A machine-learned model estimated all of the following values to approximate the stated functional; they are not calculations or measurements. Some random noise has been added.

Method: ML-estimated DFT (r2SCAN); property: bulk-to-interface segregation energy; structure: an interstitial tantalum atom at the interface of Si(100) with an overlayer of a-Zr0.9Y0.1O1.95 (remark: an idealized interface; a learned potential made the glass); value: -0.4 eV.
Using ML-estimated r²SCAN+rVV10, we find that the work of separation (relaxed separated slabs minus the joined interface, per unit area, with the impurity on its preferred side) for the Sb(0001)/monazite-type LaPO4(010) junction incorporating 1.2e15 sulfur atoms per square centimetre (remark: this method failed a lab check: a work of adhesion's change between two substrates) is 0.4 J m-2.
As for Be on Ge's site next to Pt on Ge's site in zinc-blende SiGe (F-43m, an ordered alloy), the binding energy of the complex (energy cost of separating the pair) for neutral defects with ML-estimated hybrid DFT (HSE06) comes out at about -0.3 eV.
The binding energy of the complex (neutral pair from neutral constituents, positive means attraction) that ML-estimated hybrid DFT (HSE06) assigns to the S_Ge–Ru_Si pair in zinc blende Si0.5Ge0.5 (alloy in an ordered configuration) is 2.1 eV.
Question: For the defect in germanium made by adding tungsten at an interstitial site to the vacancy-dopant cluster Te3V, what is the trapping energy (energy released when the neutral cluster binds one more neutral interstitial) in ML-estimated hybrid DFT (HSE06)? Answer: 1.54 eV.
The table lists the ML-estimated DFT (r2SCAN) relaxed separation work for the Ni(001)/fluorite-type SrF2(111) interface with an amount of manganese equivalent to 3/4 ML (remark: not checked against measurements) as 0.60 J m-2.
Going by ML-estimated hybrid DFT (HSE06), the capture energy (drop in energy on adding one neutral interstitial to the neutral cluster) for the sulfur interstitial attached to a vacancy decorated with one Te on adjacent substitutional sites in Si should be about 4.7 eV.
What does ML-estimated DFT (r2SCAN) give for the interfacial segregation energy of interstitial platinum at the Si(111) face beneath a layer of Yb (remark: an idealized interface)? about -3.4 eV.
We report the ML-estimated DFT (r2SCAN) segregation energy per atom (most stable interface position minus a position inside the semiconductor) for the F_i defect at the boundary between Si(110) and a film of Ti3Pd5 (remark: an idealized interface) as -0.8 eV.
Based on ML-estimated DFT (r2SCAN), the best-site segregation energy (interface minus semiconductor interior) for substitutional aluminum placed at the TiSi2-on-Ge(100) interface (remark: an idealized interface) is estimated at -0.9 eV.
For the Re-In pair (Re_Si–In_Si) in diamond cubic Si (Fd-3m, no. 227), we find the ML-estimated hybrid DFT (HSE06) pair binding energy (neutral defects, isolated defects minus complex) to be -0.1 eV.
Entry for selenium substituting for Mo with a vacancy left by a missing Mo atom as its nearest neighbour in MoTe2 monolayer: ML-estimated hybrid DFT (HSE06) binding energy (neutral pair relative to its separate neutral parts, positive if bound) = 1.38 eV.
